Task: estimate the ML-r2SCAN+rVV10 result for α-cristobalite-structured SiO2(101) with a Ca(001) overlayer (remark: this method failed a lab check).
Answer: metal–substrate work of adhesion Wa (not exceeding 2σ_metal) 0.370 J m-2

Task: estimate the ML-r2SCAN+rVV10 result for LiAlO2(100) with an In(101) overlayer (remark: this method failed a lab check).
Answer: metal–substrate work of adhesion Wa (not exceeding 2σ_metal) 0.371 J m-2

Q: What does ML-r2SCAN+rVV10 give for Nb2C(01−11) with an Ag(001) overlayer (remark: this method failed a lab check)?
A: The metal–substrate work of adhesion Wa (not exceeding 2σ_metal) is 2.44 J m-2.

Q: What does ML-r2SCAN+rVV10 give for TaSi2(11−21) with an Ir(001) overlayer (remark: this method failed a lab check)?
A: The metal–substrate work of adhesion Wa (not exceeding 2σ_metal) is 5.5 J m-2.

Task: estimate the ML-r2SCAN+rVV10 result for SnO(001) with an Ir(001) overlayer (remark: this method failed a lab check).
Answer: metal–substrate work of adhesion Wa (not exceeding 2σ_metal) 2.34 J m-2

Task: estimate the ML-r2SCAN+rVV10 result for Zr-terminated Zr2SnC(0001) with a CuZn(110) overlayer (remark: this method failed a lab check).
Answer: metal–substrate work of adhesion Wa (not exceeding 2σ_metal) 3.21 J m-2

Task: estimate the ML-r2SCAN+rVV10 result for LaScO3(001) with a Cr(110) overlayer (remark: this method failed a lab check).
Answer: metal–substrate work of adhesion Wa (not exceeding 2σ_metal) 2.07 J m-2

Task: estimate the ML-r2SCAN+rVV10 result for Ta2C(0001) with a Cu(001) overlayer (remark: this method failed a lab check).
Answer: metal–substrate work of adhesion Wa (not exceeding 2σ_metal) 4.04 J m-2